Estimated by a model fitted to DFT

{"formula": "InTaO4(110)/KPrS2(10-14) interface", "xc": "ML-r2SCAN+rVV10", "work per unit area to separate the interface into two free surfaces [J/m^2]": 0.88}
{"formula": "Nb3B4(001)/PtSb(10-11) interface", "xc": "ML-r2SCAN+rVV10", "work per unit area to separate the interface into two free surfaces [J/m^2]": 3.78}
{"formula": "rhombohedral Al2O3(01-12)/cubic ZrO2(110) interface", "xc": "ML-r2SCAN+rVV10", "work per unit area to separate the interface into two free surfaces [J/m^2]": 1.96}
{"formula": "SiO2(100) (P41212)/Tl2PtCl6(110) interface", "xc": "ML-r2SCAN+rVV10", "work per unit area to separate the interface into two free surfaces [J/m^2]": 1.08}
{"formula": "Nb2AlC(0001)/CaTiO3(100) interface", "xc": "ML-r2SCAN+rVV10", "remark": "this method failed a lab check: work of separation", "work per unit area to separate the interface into two free surfaces [J/m^2]": 2.8}
{"formula": "Cr3C2(001)/PtSi(011) interface", "xc": "ML-r2SCAN+rVV10", "work per unit area to separate the interface into two free surfaces [J/m^2]": 3.44}
{"formula": "Ca(111)/ScAl3(110) interface", "xc": "ML-r2SCAN+rVV10", "work per unit area to separate the interface into two free surfaces [J/m^2]": 1.63}
{"formula": "Im-3m Nb(110) on I4/mmm Th2N2Te(102)", "xc": "ML-r2SCAN+rVV10", "remark": "this method failed a lab check: work of separation", "work per unit area to separate the interface into two free surfaces [J/m^2]": 1.66}
{"formula": "RbCl(100)/monoclinic HfO2(11-1) interface", "xc": "ML-r2SCAN+rVV10", "work per unit area to separate the interface into two free surfaces [J/m^2]": 0.48}
{"formula": "Y4C5(010)/Ta2Ni(110) interface", "xc": "ML-r2SCAN+rVV10", "work per unit area to separate the interface into two free surfaces [J/m^2]": 4.19}
{"formula": "LuMg(111)/Ni3C(01-12) interface", "xc": "ML-r2SCAN+rVV10", "work per unit area to separate the interface into two free surfaces [J/m^2]": 4.48}
{"formula": "Ti(10-11)/CsS(011) interface", "xc": "ML-r2SCAN+rVV10", "remark": "this method failed a lab check: work of separation", "work per unit area to separate the interface into two free surfaces [J/m^2]": 2.06}
{"formula": "VN(100)/SnTe(110) interface", "xc": "ML-r2SCAN+rVV10", "remark": "this method failed a lab check: work of separation", "work per unit area to separate the interface into two free surfaces [J/m^2]": 0.68}
{"formula": "NbB(001)/TbTe(100) interface", "xc": "ML-r2SCAN+rVV10", "work per unit area to separate the interface into two free surfaces [J/m^2]": 2.03}
{"formula": "NbSb2(10-1)/monoclinic MoO2(010) interface", "xc": "ML-r2SCAN+rVV10", "work per unit area to separate the interface into two free surfaces [J/m^2]": 0.7}
{"formula": "V2AlC(10-10)/TaBO4(110) interface", "xc": "ML-r2SCAN+rVV10", "remark": "this method failed a lab check: work of separation", "work per unit area to separate the interface into two free surfaces [J/m^2]": 1.61}
{"formula": "Pd3Te2(010)/SrNbO3(010) interface", "xc": "ML-r2SCAN+rVV10", "work per unit area to separate the interface into two free surfaces [J/m^2]": 1.7}
{"formula": "Ni(111)/Ca-ended CaZrO3(010) stack", "xc": "ML-r2SCAN+rVV10", "remark": "this method failed a lab check: a work of adhesion's change between two substrates", "reversible work per unit area to separate the interface into two free surfaces [J/m^2]": 1.42}
{"formula": "Ti2Se(010)/TiN(100) interface", "xc": "ML-r2SCAN+rVV10", "work per unit area to separate the interface into two free surfaces [J/m^2]": 1.92}
{"formula": "NbPd3(112)/FeNi3(111) interface", "xc": "ML-r2SCAN+rVV10", "work per unit area to separate the interface into two free surfaces [J/m^2]": 4.12}
{"formula": "Hf2Si(211)/Cu3Ge(001) interface", "xc": "ML-r2SCAN+rVV10", "work per unit area to separate the interface into two free surfaces [J/m^2]": 3.26}
{"formula": "SiC2N4(111)/PtF4(010) interface", "xc": "ML-r2SCAN+rVV10", "work per unit area to separate the interface into two free surfaces [J/m^2]": 1.23}
{"formula": "ThRh3(110)/rhombohedral Al2O3(0001) interface", "xc": "ML-r2SCAN+rVV10", "remark": "this method failed a lab check: work of separation", "work per unit area to separate the interface into two free surfaces [J/m^2]": 2.24}
{"formula": "AgMg(110) on CoSi(001) (FeSi structure)", "xc": "ML-r2SCAN+rVV10", "remark": "this method has passed no lab check, and failed one on pairs that react", "reversible work per unit area to separate the interface into two free surfaces [J/m^2]": 2.41}
{"formula": "ScPt3(100)/RbNdS2(10-11) interface", "xc": "ML-r2SCAN+rVV10", "remark": "this method failed a lab check: work of separation", "work per unit area to separate the interface into two free surfaces [J/m^2]": 1.1}
{"formula": "Ti3AlC(100)/SrMg2Sb2(0001) interface", "xc": "ML-r2SCAN+rVV10", "remark": "this method failed a lab check: work of separation", "work per unit area to separate the interface into two free surfaces [J/m^2]": 1.6}
{"formula": "SiS2(100)/Si2N2O(100) interface", "xc": "ML-r2SCAN+rVV10", "work per unit area to separate the interface into two free surfaces [J/m^2]": 1.07}
{"formula": "C2/c NdB3O6(10-1) on I-42m Cu2CdGeSe4(001)", "xc": "ML-r2SCAN+rVV10", "work per unit area to separate the interface into two free surfaces [J/m^2]": 0.36}
{"formula": "PtIn2(111)/Ge(111) interface", "xc": "ML-r2SCAN+rVV10", "remark": "this method failed a lab check: work of separation", "work per unit area to separate the interface into two free surfaces [J/m^2]": 1.66}
{"formula": "Os(0001)/BeS(110) interface", "xc": "ML-r2SCAN+rVV10", "remark": "this method failed a lab check: work of separation", "work per unit area to separate the interface into two free surfaces [J/m^2]": 1.65}
{"formula": "Fm-3m HfB12(111) on P-3c1 Mg4Nb2O9(0001)", "xc": "ML-r2SCAN+rVV10", "remark": "this method failed a lab check: work of separation", "work per unit area to separate the interface into two free surfaces [J/m^2]": 1.08}
{"formula": "CaHI(001)/NaBr(100) interface", "xc": "ML-r2SCAN+rVV10", "work per unit area to separate the interface into two free surfaces [J/m^2]": 0.26}